Estimates, from a fitted model

Table. ML-estimated lattice contribution to the thermal conductivity [W/(m K)].
Ta₀.₈₁Co₀.₉₆SbNi₀.₀₄ | 2.72
OCoBi | 4.76
ISb₂Te (#166) | 0.75
CoSi₀.₇₉Ge₀.₂₁ | 6.5
In₂Se₄Sn | 0.78
ErHoSb | 3.98
CoSi₀.₈₅Ge₀.₁₅ | 6.6
Gd₀.₃Os₀.₇Se₂ | 4.90
AlBa₃Sb₃ | 0.86
Ba0.92Fe3.84Os0.16Sb12.04 | 1.81
STeTi | 3.72
Hf₆FeBi₁.₆Sb₀.₄ | 5.7
Al₀.₈₉Os₃.₉₂Fe₀.₀₈Sb₁₂.₀₂ | 1.82
Ag₂AlTa (#225) | 2.87
HfCd2Bi2 | 1.24
Ti0.9Er0.1Al3 | 10.1
Ca3GaSb3 | 1.29
As₄Fe₄NaSr | 3.36
Pr3HoIn15Rh5 | 1.67
Sr₀.₉₆Ba₀.₀₄N₂ (#139) | 4.04
Rb₀.₉₅Tl₀.₀₅TbZnTe₃ | 0.81
Ga₃RhSr | 2.95
FeH₆Sn₂ | 3.61
Cu3GeSe7 (P21/m) | 2.00